# Values estimated by a neural network for real and hypothetical materials (not first-principles results)

When the In$_{0.125}$Al$_{0.875}$As$_{0.625}$Sb$_{0.375}$/In$_{0.0625}$Al$_{0.5}$Ga$_{0.4375}$Sb interface, strained to InP (001) is calculated with ML-HSE06 + SOC (remark: this method failed a lab check), the ΔE$_{c}$ (In$_{0.0625}$Al$_{0.5}$Ga$_{0.4375}$Sb relative to In$_{0.125}$Al$_{0.875}$As$_{0.625}$Sb$_{0.375}$) is 0.01 eV. When the Ga$_{0.1875}$Al$_{0.8125}$N/Al$_{0.8125}$In$_{0.1875}$N interface, strained to ZnO (10$\bar{1}$0) is calculated with ML-HSE06 + SOC (remark: this method failed a lab check), the ΔE$_{c}$ (In$_{0.1875}$Al$_{0.8125}$N relative to Al$_{0.8125}$Ga$_{0.1875}$N) is -0.55 eV. When the In$_{0.0625}$Al$_{0.9375}$As$_{0.25}$P$_{0.75}$/In$_{0.5}$Al$_{0.5}$As$_{0.3125}$P$_{0.6875}$ interface, strained to GaSb (001) is calculated with ML-HSE06 + SOC (remark: this method failed a lab check), the ΔE$_{c}$ (In$_{0.5}$Al$_{0.5}$As$_{0.3125}$P$_{0.6875}$ relative to In$_{0.0625}$Al$_{0.9375}$As$_{0.25}$P$_{0.75}$) is 0.27 eV. When Al0.4375Ga0.5625As/GaAs0.4375P0.5625 on InP(001) is calculated with ML-HSE06 + SOC (remark: this method failed a lab check), the ΔE$_{c}$ (GaAs$_{0.4375}$P$_{0.5625}$ relative to Al$_{0.4375}$Ga$_{0.5625}$As) is -0.17 eV. When the In$_{0.9375}$Al$_{0.0625}$As$_{0.9375}$Sb$_{0.0625}$/In$_{0.1875}$Al$_{0.8125}$As$_{0.4375}$Sb$_{0.5625}$ interface, strained to GaSb (001) is calculated with ML-HSE06 + SOC (remark: this method failed a lab check), the ΔE$_{c}$ (In$_{0.1875}$Al$_{0.8125}$As$_{0.4375}$Sb$_{0.5625}$ relative to In$_{0.9375}$Al$_{0.0625}$As$_{0.9375}$Sb$_{0.0625}$) is 1.17 eV. We ran ML-HSE06 + SOC on the zinc oxide/Ga$_{0.0625}$Al$_{0.9375}$N interface, strained to Al$_{0.5625}$Ga$_{0.4375}$N (10$\bar{1}$0) (remark: this method failed a lab check) and found that its ΔE$_{c}$ (Al$_{0.9375}$Ga$_{0.0625}$N relative to ZnO) is 1.50 eV. We ran ML-HSE06 + SOC on the AlSb$_{0.4375}$As$_{0.5625}$/Cd$_{0.3125}$Mg$_{0.6875}$S$_{0.0625}$Se$_{0.9375}$ interface, strained to Zn$_{0.375}$Cd$_{0.625}$Se (001) (remark: this method failed a lab check) and found that its ΔE$_{c}$ (Cd$_{0.3125}$Mg$_{0.6875}$S$_{0.0625}$Se$_{0.9375}$ relative to AlAs$_{0.5625}$Sb$_{0.4375}$) is -0.42 eV. When the gallium antimonide/MgTe$_{0.375}$S$_{0.625}$ interface, strained to GaSb (110) is calculated with ML-HSE06 + SOC (remark: this method failed a lab check), the ΔE$_{c}$ (MgS$_{0.625}$Te$_{0.375}$ relative to GaSb) is 0.28 eV. We ran ML-HSE06 + SOC on the indium arsenide/GaSb$_{0.5}$P$_{0.5}$ interface, strained to AlAs$_{0.375}$Sb$_{0.625}$ (001) (remark: this method failed a lab check) and found that its ΔE$_{c}$ (GaP$_{0.5}$Sb$_{0.5}$ relative to InAs) is 0.78 eV. We ran ML-HSE06 + SOC on the silicon/Si$_{0.25}$Ge$_{0.6875}$Sn$_{0.0625}$ interface, strained to Si$_{0.75}$Ge$_{0.25}$ (001) (remark: this method failed a lab check) and found that its ΔE$_{c}$ (Si$_{0.25}$Ge$_{0.6875}$Sn$_{0.0625}$ relative to Si) is 0.39 eV. When the MgSe$_{0.8125}$S$_{0.1875}$/InP$_{0.375}$As$_{0.625}$ interface, strained to InAs (110) is calculated with ML-HSE06 + SOC (remark: this method failed a lab check), the ΔE$_{c}$ (InAs$_{0.625}$P$_{0.375}$ relative to MgS$_{0.1875}$Se$_{0.8125}$) is -1.09 eV. We ran ML-HSE06 + SOC on the In$_{0.5}$Al$_{0.0625}$Ga$_{0.4375}$As/AlAs$_{0.5}$P$_{0.1875}$Sb$_{0.3125}$ interface, strained to GaAs (001) (remark: this method failed a lab check) and found that its ΔE$_{c}$ (AlAs$_{0.5}$P$_{0.1875}$Sb$_{0.3125}$ relative to In$_{0.5}$Al$_{0.0625}$Ga$_{0.4375}$As) is 0.35 eV. We ran ML-HSE06 + SOC on the GaP$_{0.25}$As$_{0.75}$/GaSb$_{0.25}$As$_{0.75}$ interface, strained to GaAs (001) (remark: this method failed a lab check) and found that its ΔE$_{c}$ (GaAs$_{0.75}$Sb$_{0.25}$ relative to GaAs$_{0.75}$P$_{0.25}$) is -0.11 eV. When the Ge$_{0.1875}$Si$_{0.8125}$/Ge$_{0.53125}$Si$_{0.46875}$ interface, strained to GaAs (110) is calculated with ML-HSE06 + SOC (remark: this method failed a lab check), the ΔE$_{c}$ (Si$_{0.46875}$Ge$_{0.53125}$ relative to Si$_{0.8125}$Ge$_{0.1875}$) is 0.22 eV. We ran ML-HSE06 + SOC on the Ga$_{0.4375}$Al$_{0.5625}$Sb/Hg$_{0.3125}$Zn$_{0.6875}$S$_{0.0625}$Te$_{0.9375}$ interface, strained to In$_{0.375}$Al$_{0.625}$As (001) (remark: this method failed a lab check) and found that its ΔE$_{c}$ (Hg$_{0.3125}$Zn$_{0.6875}$S$_{0.0625}$Te$_{0.9375}$ relative to Al$_{0.5625}$Ga$_{0.4375}$Sb) is -0.15 eV. When the Ga$_{0.8125}$Al$_{0.1875}$N/In$_{0.125}$Al$_{0.25}$Ga$_{0.625}$N interface, strained to GaN (0001) is calculated with ML-HSE06 + SOC (remark: this method failed a lab check), the ΔE$_{c}$ (In$_{0.125}$Al$_{0.25}$Ga$_{0.625}$N relative to Al$_{0.1875}$Ga$_{0.8125}$N) is -0.30 eV. We ran ML-HSE06 + SOC on the AlSb$_{0.8125}$As$_{0.1875}$/Al$_{0.375}$Ga$_{0.625}$As$_{0.75}$P$_{0.25}$ interface, strained to GaSb (001) (remark: this method failed a lab check) and found that its ΔE$_{c}$ (Al$_{0.375}$Ga$_{0.625}$As$_{0.75}$P$_{0.25}$ relative to AlAs$_{0.1875}$Sb$_{0.8125}$) is -0.68 eV. When the GaP$_{0.125}$As$_{0.875}$/Zn$_{0.5}$Hg$_{0.5}$Se interface, strained to AlAs$_{0.125}$P$_{0.875}$ (110) is calculated with ML-HSE06 + SOC (remark: this method failed a lab check), the ΔE$_{c}$ (Hg$_{0.5}$Zn$_{0.5}$Se relative to GaAs$_{0.875}$P$_{0.125}$) is -0.95 eV. We ran ML-HSE06 + SOC on the In$_{0.125}$Al$_{0.625}$Ga$_{0.25}$N/Ga$_{0.8125}$Al$_{0.1875}$N interface, strained to GaN (10$\bar{1}$0) (remark: this method failed a lab check) and found that its ΔE$_{c}$ (Al$_{0.1875}$Ga$_{0.8125}$N relative to In$_{0.125}$Al$_{0.625}$Ga$_{0.25}$N) is -0.08 eV. We ran ML-HSE06 + SOC on Hg0.375Mg0.625S/In0.5Al0.5P on AlAs0.8125P0.1875(001) (remark: this method failed a lab check) and found that its ΔE$_{c}$ (In$_{0.5}$Al$_{0.5}$P relative to Hg$_{0.375}$Mg$_{0.625}$S) is 0.66 eV. When the Ga$_{0.8125}$In$_{0.1875}$Sb/In$_{0.875}$Al$_{0.125}$As$_{0.9375}$Sb$_{0.0625}$ interface, strained to InP (001) is calculated with ML-HSE06 + SOC (remark: this method failed a lab check), the ΔE$_{c}$ (In$_{0.875}$Al$_{0.125}$As$_{0.9375}$Sb$_{0.0625}$ relative to In$_{0.1875}$Ga$_{0.8125}$Sb) is -0.75 eV. When the Cd$_{0.6875}$Zn$_{0.3125}$Se/Al$_{0.625}$In$_{0.375}$As interface, strained to InAs (001) is calculated with ML-HSE06 + SOC (remark: this method failed a lab check), the ΔE$_{c}$ (In$_{0.375}$Al$_{0.625}$As relative to Zn$_{0.3125}$Cd$_{0.6875}$Se) is 0.46 eV. We ran ML-HSE06 + SOC on the Ga$_{0.0625}$Al$_{0.9375}$N/zinc oxide interface, strained to Al$_{0.625}$Ga$_{0.375}$N (0001) (remark: this method failed a lab check) and found that its ΔE$_{c}$ (ZnO relative to Al$_{0.9375}$Ga$_{0.0625}$N) is -1.58 eV. When the Al$_{0.875}$Ga$_{0.125}$As$_{0.5625}$P$_{0.4375}$/Ga$_{0.0625}$In$_{0.9375}$P interface, strained to InP (001) is calculated with ML-HSE06 + SOC (remark: this method failed a lab check), the ΔE$_{c}$ (In$_{0.9375}$Ga$_{0.0625}$P relative to Al$_{0.875}$Ga$_{0.125}$As$_{0.5625}$P$_{0.4375}$) is -0.17 eV.